Surrogate-model predictions

## monoclinic MoO₂(010)/Zn₂PN₃(100)
surrogate r2SCAN+rVV10 results
remark: this method failed a lab check: work of separation
work of separation (WoS): 0.79 J m-2

## Th(100)/SrIn₂O₄(001)
surrogate r2SCAN+rVV10 results
remark: this method failed a lab check: work of separation
work of separation (WoS): 3.16 J m-2

## IrSi(101)/AgScO₂(0001)
surrogate r2SCAN+rVV10 results
remark: this method failed a lab check: work of separation
work of separation (WoS): 2.02 J m-2

## TiC(100)/CuAu₃(110)
surrogate r2SCAN+rVV10 results
work of separation (WoS): 2.14 J m-2

## I4/mcm Hf2Ge(112) on Pm-3m TbHg(110)
surrogate r2SCAN+rVV10 results
work of separation (WoS): 2.75 J m-2

## SrMg₂Sb₂(0001)/BaCu₂Se₂(101)
surrogate r2SCAN+rVV10 results
work of separation (WoS): 0.79 J m-2

## Cu₂CdSnTe₄(001)/LiI(100)
surrogate r2SCAN+rVV10 results
work of separation (WoS): 0.38 J m-2

## CaI₂(0001)/Na₂S(111)
surrogate r2SCAN+rVV10 results
work of separation (WoS): 0.19 J m-2

## Pt₃Sn(111) on top of SrF₂(111) (fluorite type)
surrogate r2SCAN+rVV10 results
remark: this method failed a lab check: a work of adhesion's change between two substrates
interfacial cleavage energy: 0.46 J m-2

## K₂Se₃(110)/ScCl₃(0001)
surrogate r2SCAN+rVV10 results
work of separation (WoS): 0.17 J m-2

## InS(010)/CdTe(111)B
surrogate r2SCAN+rVV10 results
work of separation (WoS): 0.42 J m-2

## ZrSi₂(001)/MnIr(110)
surrogate r2SCAN+rVV10 results
work of separation (WoS): 3.92 J m-2

## P-4m2 AlInP2(100) [zincblende (110)] on R-3c AlF3(10-14)
surrogate r2SCAN+rVV10 results
work of separation (WoS): 1.06 J m-2

## Ta₂C(01-11)/ScRh₃(111)
surrogate r2SCAN+rVV10 results
work of separation (WoS): 4.24 J m-2

## Ru₅Si₃(010)/InOF(100)
surrogate r2SCAN+rVV10 results
remark: this method failed a lab check: work of separation
work of separation (WoS): 2.25 J m-2

## Hf₃Si₂(100)/K₂PtS₂(011)
surrogate r2SCAN+rVV10 results
remark: this method failed a lab check: work of separation
work of separation (WoS): 1.11 J m-2

## Al(110)/YB₁₂(110)
surrogate r2SCAN+rVV10 results
work of separation (WoS): 2.38 J m-2

## hexagonal NbN(10-10)/KAuO₂(010)
surrogate r2SCAN+rVV10 results
remark: this method failed a lab check: work of separation
work of separation (WoS): 0.45 J m-2

## β-W(100)/Tm(0001)
surrogate r2SCAN+rVV10 results
work of separation (WoS): 3.98 J m-2

## P63/mmc Ru(0001) on P63/mmc AuSn(10-11)
surrogate r2SCAN+rVV10 results
work of separation (WoS): 2.87 J m-2

## LaRh₂(110)/ZnSnP₂(100)
surrogate r2SCAN+rVV10 results
remark: this method failed a lab check: work of separation
work of separation (WoS): 2.52 J m-2

## ScPd₃(111)/TiRe(111)
surrogate r2SCAN+rVV10 results
work of separation (WoS): 3.77 J m-2

## P42/mnm FeGa3(101) on P-3m1 MgCl2(0001)
surrogate r2SCAN+rVV10 results
work of separation (WoS): 0.21 J m-2

## SnSe₂(0001)/tetragonal PbTiO₃(100)
surrogate r2SCAN+rVV10 results
work of separation (WoS): 0.4 J m-2

## CrB₄(101)/orthorhombic BaTiO₃(100)
surrogate r2SCAN+rVV10 results
remark: this method failed a lab check: work of separation
work of separation (WoS): 1.83 J m-2

## HfGe₂(010)/TaMoN(001)
surrogate r2SCAN+rVV10 results
work of separation (WoS): 1.93 J m-2

## Te(10-10)/MgO(100)
surrogate r2SCAN+rVV10 results
work of separation (WoS): 0.36 J m-2

## AgMg(110) on Al-ended Ti2AlC(0001) (211 MAX structure)
surrogate r2SCAN+rVV10 results
remark: this method has passed no lab check, and failed one on pairs that react
interfacial cleavage energy: 2.15 J m-2

## Ir(001) on top of Ca-ended CaZrO₃(010) (orthorhombic perovskite type)
surrogate r2SCAN+rVV10 results
remark: this method failed a lab check: a work of adhesion's change between two substrates
interfacial cleavage energy: 1.49 J m-2

## P-3m1 PtSe2(0001) on R-3m BaTiF6(11-20)
surrogate r2SCAN+rVV10 results
remark: this method failed a lab check: work of separation
work of separation (WoS): 0.22 J m-2

## Pm-3m ErMg(100) on F-43m InAs(100)
surrogate r2SCAN+rVV10 results
remark: this method failed a lab check: work of separation
work of separation (WoS): 2.81 J m-2

## MnSb(10-11)/Ru₇B₃(10-10)
surrogate r2SCAN+rVV10 results
work of separation (WoS): 3.41 J m-2